Estimated by a model fitted to DFT

We ran ML-predicted HSE06 on the Sb_Si-Zn_Si complex in diamond cubic Si and found that its charge-conserving binding energy for Sb_Si(+1) + Zn_Si(-1) → Sb_Si–Zn_Si(0) is 0.87 eV.

We ran surrogate HSE06 on the 1NN complex of a single As atom replacing C with substitutional Mg on the Si site in 4H-SiC and found that its binding energy at E_F = mid-gap is 1.17 eV.

We ran ML-estimated HSE06 on the first-neighbour pair formed by substitutional Lu on the Zn site and P substituting for Te in ZnTe (F-43m) and found that its binding energy in the neutral charge state is 2.85 eV.

When the 1NN complex of Al occupying one Y site with a single Ta atom replacing Y in cubic Y2O3 (Ia-3) is calculated with ML-predicted HSE06, the binding energy of the 0 complex is 0.38 eV.